TiSi in Cmcm, Si migration by the vacancy mechanism, path: the easiest
functional: ML-r2SCAN on a learned potential's paths
migration barrier: 0.62 eV

NiIn in P6/mmm, No. 191, nickel vacancy diffusion, path: the easiest
functional: ML-r2SCAN on a learned potential's paths
migration barrier: 1.43 eV

K$_6$Te$_3$Ru$_3$CI$_{15}$N$_2$ in Pnma, No. 62, potassium vacancy diffusion, ion charge: 1, path: the easiest
functional: ML-HSE06 on a learned potential's paths
migration barrier: 0.57 eV

BaGeO3 in R-3, Ba migration by the interstitial mechanism, charge: 2, path: the easiest
functional: ML-HSE06 on a learned potential's paths
migration barrier: 0.54 eV